ML-r²SCAN+rVV10 gives monolayer Bi2Se3 on Tl(0001) an unrelaxed work of separation W_sep of 0.52 J/m2.
ML-r²SCAN+rVV10 predicts that the Rh(111)/1L-WSSe (Se side down) contact has an unrelaxed work of separation W_sep of 1.23 J/m2.
ML-r²SCAN+rVV10 gives the Hf(0001)/1L-HfSe₂ contact an unrelaxed work of separation W_sep of 1.97 J/m2.
ML-r²SCAN+rVV10 predicts that monolayer TiS3 on NiSi2(110) has an unrelaxed work of separation W_sep of 0.56 J/m2.
ML-r²SCAN+rVV10 gives the In(001)/1L-SnS₂ contact an unrelaxed work of separation W_sep of 0.86 J/m2.
ML-r²SCAN+rVV10 gives the Mo(110)/1L-SnS₂ contact an unrelaxed work of separation W_sep of 7.72 J/m2.
ML-r²SCAN+rVV10 predicts that the Pb(110)/1L-SnSe contact has an unrelaxed work of separation W_sep of 0.53 J/m2.
ML-r²SCAN+rVV10 gives the ZrN(100)/1L-GeS contact an unrelaxed work of separation W_sep of 1.36 J/m2.
ML-r²SCAN+rVV10 predicts that the NiSi₂(111)/1L-ZrNCl contact has an unrelaxed work of separation W_sep of 0.27 J/m2.
ML-r²SCAN+rVV10 predicts that the Pd(100)/1L-SnS₂ contact has an unrelaxed work of separation W_sep of 2.22 J/m2.
ML-r²SCAN+rVV10 gives the Sb(011̄2)/1L-ZrSe₃ contact an unrelaxed work of separation W_sep of 0.47 J/m2.
ML-r²SCAN+rVV10 gives the Fe(110)/1L-ZrSe₃ contact an unrelaxed work of separation W_sep of 2.51 J/m2.
ML-r²SCAN+rVV10 gives the Td-WTe₂/1L-MoSi₂N₄ contact an unrelaxed work of separation W_sep of 0.26 J/m2.
ML-r²SCAN+rVV10 predicts that the ZrSiTe/1L-MoTe₂ contact has an unrelaxed work of separation W_sep of 0.29 J/m2.
ML-r²SCAN+rVV10 gives the HfN(100)/1L-PbI₂ contact an unrelaxed work of separation W_sep of 1.74 J/m2.
ML-r²SCAN+rVV10 gives monolayer BiOBr on graphite an unrelaxed work of separation W_sep of 0.26 J/m2.
ML-r²SCAN+rVV10 predicts that monolayer SnS2 on Ag(111) has an unrelaxed work of separation W_sep of 0.88 J/m2.
ML-r²SCAN+rVV10 gives the Au(100)/1L-PtS₂ contact an unrelaxed work of separation W_sep of 0.85 J/m2.
ML-r²SCAN+rVV10 predicts that the Ga(010)/1L-ZrS₃ contact has an unrelaxed work of separation W_sep of 0.88 J/m2.
ML-r²SCAN+rVV10 predicts that the NiSi₂(110)/1L-α-In₂Se₃ (tetrahedral In down) contact has an unrelaxed work of separation W_sep of 0.33 J/m2.
ML-r²SCAN+rVV10 gives monolayer PdSe2 on Ru(0001) an unrelaxed work of separation W_sep of 3.44 J/m2.
ML-r²SCAN+rVV10 gives monolayer ZrS2 on RhTe2 an unrelaxed work of separation W_sep of 0.28 J/m2.
ML-r²SCAN+rVV10 predicts that monolayer GeSe on Cd(10-10) has an unrelaxed work of separation W_sep of 0.55 J/m2.
ML-r²SCAN+rVV10 gives the TiC(100)/1L-arsenene contact an unrelaxed work of separation W_sep of 0.63 J/m2.
ML-r²SCAN+rVV10 gives monolayer WSi2N4 on Os(10-10) an unrelaxed work of separation W_sep of 0.55 J/m2.
ML-r²SCAN+rVV10 predicts that the TaC(100)/1L-WSi₂N₄ contact has an unrelaxed work of separation W_sep of 0.44 J/m2.
ML-r²SCAN+rVV10 predicts that monolayer SnS2 on Re(0001) has an unrelaxed work of separation W_sep of 6.51 J/m2.
ML-r²SCAN+rVV10 predicts that the Pd(110)/1L-h-BN contact has an unrelaxed work of separation W_sep of 0.74 J/m2.
ML-r²SCAN+rVV10 gives monolayer ZrSe3 on As(0001) an unrelaxed work of separation W_sep of 0.35 J/m2.
ML-r²SCAN+rVV10 predicts that the Os(101̄0)/1L-PtTe₂ contact has an unrelaxed work of separation W_sep of 2.29 J/m2.
ML-r²SCAN+rVV10 predicts that monolayer GeSe on IrTe2 has an unrelaxed work of separation W_sep of 0.40 J/m2.
ML-r²SCAN+rVV10 predicts that monolayer ZrS2 on Ta(110) has an unrelaxed work of separation W_sep of 3.12 J/m2.